Estimated by a model fitted to DFT

estimated r2SCAN+rVV10 run on film of P63/mmc Pt2Si3(10-10) on Fm-3m BaO(100) (remark: this method failed a lab check: work of separation) finished: ideal work of separation (W_sep) = 1.47 J/m2